Fe$_{16}$In$_{7}$Ti$_{6}$ (space group No. 225) | ML-DFT-r2SCAN | electron-phonon resistivity at 300 K 97 micro-ohm cm
Bi$_{2}$STe$_{2}$ (space group No. 166) | ML-r²SCAN and r²SCAN+rVV10 | low-frequency dielectric constant 61
F$_{6}$O$_{2}$Y$_{3}$Zr$_{2}$ (space group No. 217) | ML-r²SCAN+rVV10 | formation energy per atom -3.5 eV per atom
interface of ZnSe$_{0.75}$Te$_{0.25}$ with Al$_{0.5625}$Ga$_{0.4375}$As$_{0.4375}$Sb$_{0.5625}$ grown on InP(001) | ML-HSE06 + SOC (remark: this method failed a lab check) | valence band offset of ZnSe$_{0.75}$Te$_{0.25}$ with respect to Al$_{0.5625}$Ga$_{0.4375}$As$_{0.4375}$Sb$_{0.5625}$ -0.8 eV
Sn(100) on LaGaO3(010) (orthorhombic perovskite structure) | ML-r²SCAN+rVV10 with HSE06 band edges | barrier height Φ$_{Bn}$ 2.5 eV
CrHf$_{3}$Se$_{6}$(11-20) surface (space group No. 148) | ML-DFT-r2SCAN | E$_{vac}$ − E$_{F}$ 4.7 eV
GaNaS$_{4}$Zn$_{2}$ (space group No. 33) | ML-DFT-HSE06 | formation energy per atom -1.0 eV per atom
amorphous Ba2Ga2O5 on Si | ML-r²SCAN with hybrid band edges (remark: a learned potential made the glass; this method failed a lab check) | conduction band offset of Ba$_{2}$Ga$_{2}$O$_{5}$ with respect to Si 0.8 eV